formula & space group & system & theory & remark & result \\
\hline
junction between In$_{0.5625}$Ga$_{0.4375}$As$_{0.3125}$P$_{0.6875}$ and In$_{0.5}$Al$_{0.5}$As$_{0.75}$P$_{0.25}$ on a (001) AlAs$_{0.75}$Sb$_{0.25}$ substrate & - & - & ML-HSE06 with spin–orbit coupling & this method failed a lab check & hole barrier from the first layer into the second 0.08 eV \\
amorphous titanium scandium oxynitride (Sc/(Ti+Sc) = 0.43, N/(N+O) = 0.5) & - & - & ML-r²SCAN with HSE06's shift & a learned potential made the glass; this method failed a lab check & estimated Tauc gap 3.06 eV \\
P63mc CdSe(0001)A on Pnma CaMnO3(010) & - & - & ML-r²SCAN+rVV10 with HSE06 band edges & - & valence offset (film less substrate) 1.46 eV \\
monolayer PdS2 on Os(0001) & - & - & ML-r²SCAN+rVV10 with HSE06 band edges & this method failed a lab check & electron barrier 0.80 eV \\
amorphous Hf$_{0.75}$Ti$_{0.25}$O$_{2}$ & - & - & ML-r²SCAN+rVV10 & a learned potential made the glass & Young's modulus 145 GPa \\
amorphous Al51B49 oxynitride with 28% N & - & - & ML-r²SCAN+rVV10 & a learned potential made the glass & Young's modulus 125 GPa \\
CaBe$_{2}$S$_{3}$ & Fdd2 & (010) slab, from the bulk band edges & ML-DFT-HSE06 & - & ionization potential 6.17 eV \\
zinc(0001) on top of germanium selenide (100) & - & - & ML-r²SCAN+rVV10 with HSE06 band edges & this method failed a lab check & electron barrier 0.57 eV \\
(Lu,Al)O$_{x}$-inserted amorphous SiO$_{2}$/HfO$_{2}$ (inserted cations: 75% Lu, 25% Al) & - & - & ML-DFT-r2SCAN & a learned potential made the glass; this method failed a lab check; the HfO2 is largely crystalline & threshold shift -0.175 V \\
Y$_{5}$Ge & C2/m & (100) slab & ML-RPBE & - & work function 2.96 eV \\
AgCuTi$_{2}$Si$_{2}$ & Pmn2$_{1}$ & - & ML-DFT-r2SCAN & - & estimated band gap 0.00 eV \\
Bi3FeTe4 & R-3m & - & ML-r²SCAN+rVV10 & - & bulk modulus 36.6 GPa \\
amorphous silicon aluminum yttrium oxynitride (Al/(Si+Al+Y) = 0.37, Y/(Si+Al+Y) = 0.16, N/(N+O) = 0.25) & - & - & an ML model of a learned potential & - & density 3.20 g/cm³ \\
a-Al$_{2}$O$_{3}$/crystalline Nb$_{3}$Mo interface, with 7 interfacial O atoms per nm² & - & - & ML-DFT-r2SCAN & a learned potential made the glass & unrelaxed work of separation 2.00 J/m² \\
rock salt CeTe & - & - & ML-r²SCAN+rVV10 & - & formation energy -1.69 eV/atom \\
AlLa$_{2}$Ba & R3m & - & ML-DFT-r2SCAN & - & estimated band gap 0.00 eV \\
Ti$_{3}$Pd$_{5}$/InGaP$_{2}$(001) & - & - & ML-DFT-r2SCAN & - & interface energy -0.05 J/m² \\
Mo$_{11}$Ni$_{6}$FeTa & P4/mmm & - & ML-DFT-r2SCAN & - & plasma frequency 4.15 eV \\
Ca$_{3}$In$_{4}$Ga$_{2}$Sb$_{10}$Rh & Cmmm & - & ML-DFT-r2SCAN & - & bulk modulus 47.0 GPa \\
platinum silicide (101) on top of rhombohedral lanthanum aluminate (10-14) & - & - & ML-r²SCAN+rVV10 with HSE06 band edges & this method failed a lab check & electron barrier 1.63 eV \\
lanthanum monoselenide (100) on top of CaMg$_{2}$Bi$_{2}$(0001) & - & - & ML-r²SCAN+rVV10 with HSE06 band edges & this method failed a lab check & electron barrier 0.21 eV \\
junction between β-AlGaO$_{3}$ and β-Al$_{1.5}$Ga$_{0.5}$O$_{3}$ on a (010) β-Al$_{1.5}$In$_{0.25}$Ga$_{0.25}$O$_{3}$ substrate & - & - & an ML model of a dielectric-dependent hybrid with spin–orbit coupling & this method failed a lab check & hole barrier from the first layer into the second 0.14 eV \\
junction between In$_{0.1875}$Al$_{0.8125}$P and In$_{0.25}$Al$_{0.75}$As on a (110) GaAs substrate & - & - & ML-HSE06 with spin–orbit coupling & this method failed a lab check & hole barrier from the first layer into the second -0.58 eV \\
Hf$_{5}$H$_{11}$F$_{3}$Sm$_{2}$ & P-1 & - & ML-DFT-HSE06 & 4f levels left out & estimated band gap 0.07 eV \\
ordered Ba$_{1.5}$Ca$_{0.5}$SbO$_{3}$ & P-3m1 & - & ML-DFT-r2SCAN & - & formation energy -2.44 eV/atom \\
Mg$_{5}$CaO$_{6}$ & Pc & O-site C, at the defect's most favorable μ limit & ML-r²SCAN with HSE06 band edges & further charges may be stable & formation energy with Fermi level in mid gap 3.89 eV \\
Cd$_{2}$SrSb$_{2}$ & P-3m1 & Sr-site Cu & ML-r²SCAN+rVV10 with HSE06 band edges & further charges may be stable & transition level above valence band (0/-1) 0.00 eV \\
amorphous Ge40Zn44S16 & - & - & ML-DFT-r2SCAN & a learned potential made the glass & static dielectric constant 19.8 \\
Ac$_{2}$CuS$_{4}$O$_{12}$ & P2$_{1}$/c & single Cu ↔ Ac site swap, charge: 0 & ML-DFT-r2SCAN & - & energy to exchange two nearby atoms 3.28 eV \\
strontium fluoride (110) (fluorite structure)–copper(111) interface & - & - & ML-r²SCAN+rVV10 with HSE06 band edges & - & electron barrier 4.25 eV \\
PtTiHf$_{2}$ & P4/mmm & - & ML-DFT-r2SCAN & - & plasma frequency 3.36 eV \\
Tm3MgBS7 & P63 & - & ML-DFT-HSE06 & - & electronic permittivity 6.09 \\